Estimates from a network trained on simulations for possibly hypothetical materials.

ML-r²SCAN gives Co3PdIr5Pt in Pm an E_form of 0.0 eV atom⁻¹.
ML-r2SCAN with HSE06 band edges predicts that ZrNi on 4H-SiC(000-1) (remark: this method failed a lab check) has an n-type Schottky barrier height of 1.7 eV.
ML-r²SCAN predicts that rhodium dissolved at low concentration in hexagonal Re in P6_3/mmc, #194 has a solution energy relative to the elemental solute of -0.5 eV.
ML-r²SCAN predicts that YRh on top of AlSb (001) has an interfacial energy γ of -0.1 J/m^2.
ML-HSE06 with spin-orbit coupling where it matters, over all directions gives tetragonal Nb2SiO7 in P4/mbm, #127 an electron effective mass m* of 0.8 m_e.
ML-HSE06 gives trigonal CsTlCaCl6 in P-31c, #163 a predicted band gap of 4.0 eV.
ML-r2SCAN+rVV10 predicts that Pnnm CuSe2(010) on R-3m Ca2AsI(0001) (remark: this method failed a lab check) has a work of interfacial separation of 0.2 J/m^2.
ML-r²SCAN gives the (101) surface of tetragonal BaRuGe3 in I4mm, #107 a surface energy γ of 0.9 J/m^2.